Machine-learning estimates, not calculations

C-type Y2O3, complex of boron in place of one yttrium atom and zirconium at an yttrium site by estimated HSE06 (remark: shallow levels aren't counted) → thermodynamic -1/-2 level above the valence band 5.45 eV
corundum (Al2O3), N on O's site next to interstitial F by ML-predicted HSE06 (remark: shallow levels aren't counted) → -1/-2 level, VBM-referenced 3.66 eV
rhombohedral LaAlO3, Ba on Al's site next to S on O's site by ML-HSE06 (remark: shallow levels aren't counted) → ε(+5/+3) − E_V 1.08 eV
4H-SiC, Pt_Si-F_i complex by ML-HSE06 (remark: shallow levels aren't counted) → transition level above valence band (0/-1) 1.25 eV
Hf0.5Zr0.5O2 in hafnia's polar orthorhombic form, with Hf and Zr in alternate (001) planes, nearest-neighbour configuration of a single Sr atom replacing Hf and an extra O atom between lattice sites by ML-predicted HSE06 (remark: shallow levels aren't counted) → energy of the 0/-2 transition above the valence band top 1.61 eV
wurtzite GaN, germanium replacing a gallium atom next to manganese in place of one gallium atom by estimated HSE06 (remark: shallow levels aren't counted) → +2/+1 level relative to the VBM 0.41 eV
α-quartz SiO2 [P3221], Hf_Si substitutional defect paired with Ca on the Si sublattice at nearest-neighbour distance by ML-predicted HSE06 (remark: shallow levels aren't counted) → thermodynamic charge transition level (+2/+1) from the valence band 0.13 eV
germanium, interstitial Li atom next to the Li_i defect by ML-estimated HSE06 (remark: shallow levels aren't counted) → +2/0 level relative to the VBM 0.63 eV
monoclinic ZrO2, Cl on O's site next to In on Zr's site by estimated HSE06 (remark: shallow levels aren't counted) → transition level above valence band (-1/-2) 4.99 eV
cubic In2O3, As on the O sublattice immediately neighbouring an extra Li atom between lattice sites by estimated HSE06 (remark: shallow levels aren't counted) → +4/+2 ionization level above the VBM 1.24 eV
monoclinic HfO2, nearest-neighbour configuration of an extra Cr atom between lattice sites and the N-on-O substitution by ML-HSE06 (remark: shallow levels aren't counted) → transition level above valence band (-2/-3) 5.64 eV
diamond, Si replacing a C atom paired with substitutional Te on the C sublattice by ML-estimated HSE06 (remark: shallow levels aren't counted) → energy of the +2/+1 transition above the valence band top 2.78 eV
sinoite (Si2N2O), complex of beryllium at a silicon site and germanium in place of one silicon atom by ML-estimated HSE06 (remark: shallow levels aren't counted) → -1/-2 thermodynamic level (from VBM) 1.8 eV
rutile GeO2, P_O-Sb_Ge pair by ML-HSE06 (remark: shallow levels aren't counted) → ε(+6/+4) above the valence band maximum 0.69 eV
anatase TiO2, Be substituting for Ti next to substitutional Cu on the Ti sublattice by ML-estimated HSE06 (remark: shallow levels aren't counted) → transition level above valence band (-3/-4) 2.08 eV
β-Si3N4 [P63/m], C on N's site next to interstitial C by ML-predicted HSE06 (remark: shallow levels aren't counted) → (+2/+1) level measured from the valence band maximum 0.09 eV